- Mo3Si on SiGe(001): ML-r2SCAN with HSE06 band edges (remark: this method failed a lab check) electron barrier 0.7 eV
- Y2PtGa [Fm-3m]: ML-r2SCAN meta-GGA resistivity at 300 K 35 μΩ cm
- La2Zr3Ge4 [P21/c], (010) surface: ML-r2SCAN+rVV10 work function 3.5 eV
- RaFe35Ni28Au [I4/mmm]: ML-r2SCAN meta-GGA plasma frequency 4.6 eV